Surrogate-model predictions

formula  symmetry  case  theory  result
α-quartz SiO2  -  interstitial Na next to interstitial O  ML-predicted HSE06  fixed-charge binding energy for Na_i(+1) + O_i(-1) → Na_i–O_i(0) 1.59 eV
monoclinic HfO2  P21/c  extra N atom between lattice sites directly beside one B atom in place of a host Hf atom  estimated HSE06  binding energy (positive if they attract) (B_Hf(-1) + N_i(+1) → B_Hf–N_i(0)) 2.17 eV
4H-SiC  -  Be_Si-Y_Si complex  ML-HSE06  pair binding energy (Be_Si(-1) + Y_Si(-1) → Be_Si–Y_Si(-2)) 0.39 eV
α-Al2O3  R-3c  nearest-neighbour configuration of Br on the O sublattice and interstitial F  ML-estimated HSE06  binding energy (positive if they attract) (Br_O(+1) + F_i(0) → Br_O–F_i(+1)) 0.67 eV